These calculated values have been blurred a little, so none is exact

crystal	space group	system	method	remark	result
hafnium dioxide	Pca21, No. 29	F_{O}-Al_{Hf}	approximate HSE06 hybrid DFT	-	(0/2-) CTL above the VBM 6.08 eV
monoclinic gallia	-	Zn_{Ga}-Be_{Ga}	approximate HSE06 hybrid DFT	the host may rearrange around Be_Ga–Zn_Ga(+1)	(+/0) CTL above the VBM 0.77 eV
indium monophosphide	-	Sn_{In}-Si_{In}	approximate HSE06 hybrid DFT	at or just beyond a band edge in HSE06	(2+/+) CTL above the VBM 0.87 eV
hexagonal lanthanum(III) oxide	P-3m1, No. 164	V_{La}-Zr_{La}	approximate HSE06 hybrid DFT	the host may rearrange around Zr_La–v_La(0)	(0/2-) CTL above the VBM 1.44 eV
ordered Hf0.5Zr0.5O2	Pc, No. 7	Y_{Hf}-C_{O}, an ordered alloy	approximate HSE06 hybrid DFT	the host may rearrange around C_O–Y_Hf(+3)	(3+/+) CTL above the VBM 3 eV
4H-carborundum	P63mc, No. 186	O_{i}-Sc_{Si}	approximate HSE06 hybrid DFT	at or just beyond a band edge in HSE06	(2+/+) CTL above the VBM 0.39 eV
h-BN	P63/mmc	Mg on B's site next to N on B's site	approximate HSE06 hybrid DFT	-	(2+/+) CTL above the VBM -0.03 eV
aluminium nitride	-	Zr_{Al}-B_{Al}	approximate HSE06 hybrid DFT	-	(2+/+) CTL above the VBM 0.03 eV
α-quartz silicon(IV) oxide	P3221, No. 154	O_{i}-Zr_{Si}	approximate HSE06 hybrid DFT	-	(2+/+) CTL above the VBM 1.23 eV
gallium mononitride	-	V_{Ga}-F_{N}	approximate HSE06 hybrid DFT	-	(+/0) CTL above the VBM 0.88 eV
monoclinic zirconium oxide	P21/c, No. 14	La_{Zr}-Ge_{Zr}	approximate HSE06 hybrid DFT	the host may rearrange around Ge_Zr–La_Zr(+1)	(2+/+) CTL above the VBM -0.1 eV
zinc-blende SiGe	F-43m	P on Ge's site next to Sb on Si's site, an ordered alloy	approximate HSE06 hybrid DFT	P_Ge–Sb_Si(+2) can rearrange into a lower defect	(2+/+) CTL above the VBM 0.71 eV
zinc-blende GaAs	F-43m	As on Ga's site next to Sn on Ga's site	approximate HSE06 hybrid DFT	-	(2+/+) CTL above the VBM 0.33 eV
rutile TiO2	P42/mnm	Mg on Ti's site next to Mg on Ti's site	approximate HSE06 hybrid DFT	sensitive to the host's soft mode; the host may rearrange around Mg_Ti–Mg_Ti(0); Mg_Ti–Mg_Ti(-4) may not be converged	(0/4-) CTL above the VBM 0.23 eV